Rough figures, taken from calculations and perturbed at random

We ran approximate HSE06 on the (In<sub>Hf</sub>–Ti<sub>Hf</sub>) defect complex in monoclinic HfO<sub>2</sub> and found that its binding energy (positive if they attract) (Fermi level at mid-gap) is 0.18 eV.